Within ML-r²SCAN+rVV10 with HSE06 band edges, cubic ruthenium monosilicide (110) on a trigonal SrMg2Bi2 (0001) substrate is found to have a VBO (film relative to the substrate) of -0.13 eV.

amorphous silicon hafnium oxynitride (Si0.95Hf0.05O0.8N0.8) was studied in ML-r²SCAN+rVV10 (remark: a learned potential made the glass), where its formation energy equals -1.94 eV per atom.

Tb2Sc3Si2 (C2/m) was studied in ML-r2SCAN, where its modulus of rigidity equals 46.7 GPa.

The (110) surface of Ta4ZnCuPt6 (P4/mmm) was studied in ML-r2SCAN, where its surface energy per unit area equals 2.18 J m⁻².

Migration of the O vacancy in AgNb7O9 (P4/mmm) (path: the easiest) was studied in ML-r²SCAN on a learned potential's paths, where its migration energy equals 1.87 eV.

a film of scandium trialuminide (111) on shcherbinaite-type vanadium pentoxide (001) was studied in ML-r²SCAN+rVV10 (remark: this method failed a lab check), where its W_sep equals 2.56 J m⁻².

PbGeSe2 (Pm) was studied in ML-r²SCAN+rVV10, where its bulk modulus B_0 equals 36.0 GPa.

Within ML-r²SCAN+rVV10 with HSE06 band edges, 1L-ZrSe2 on a tantalum diselenide electrode (remark: this method failed a lab check) is found to have a Schottky barrier Φ_n of 0.64 eV.

the Zn0.4375Mg0.5625S0.3125Se0.6875–Ga0.625In0.375P heterointerface grown on Ge(110) was studied in ML-HSE06 with spin–orbit coupling (remark: this method failed a lab check), where its CBO (second layer relative to the first layer) equals -0.11 eV.

Sr2Ga2Te5 (Pbca) was studied in ML-r2SCAN, where its electronic part of the relative permittivity at the r²SCAN level equals 7.92.

Within ML-r2SCAN, the (10-12) surface plane of TiGe2Bi2C2 (P6422) is found to have a workfunction of 4.13 eV.

Pb7PdSn24Te32 (R3m) was studied in ML-r2SCAN, where its ΔH_f equals -0.30 eV per atom.

A Si substitutional on Pb (SiPb) in PZT 75/25 (P1) (growth conditions giving the lowest defect formation energy) was studied in ML-r²SCAN with HSE06 band edges (remark: further charges may be stable), where its E_form (E_F at midgap) equals 1.48 eV.

A single Ir ↔ Ti site swap in TiIr3 (Pm-3m) (charge: 0) was studied in ML-r2SCAN, where its formation energy of a close antisite pair equals 2.40 eV.

K0.5Ag0.5TaO3/K0.5Ag0.5NbO3 on LaAl0.25Sc0.75O3(001) was studied in an ML model of a dielectric-dependent hybrid with spin–orbit coupling (remark: this method failed a lab check), where its CBO (second layer relative to the first layer) equals -0.66 eV.

Within ML-r2SCAN, Rb5AlAg4P9 (P1) (remark: without LO-TO splitting) is found to have an ω_max(Γ) of 493 1/cm.